# ML estimates for real and hypothetical materials (not simulated directly)

With ML-r²SCAN, we obtain for monoclinic yttrium molybdenum nitride (YMoN$_3$) [#15] a static dielectric constant ε$_0$ of 17.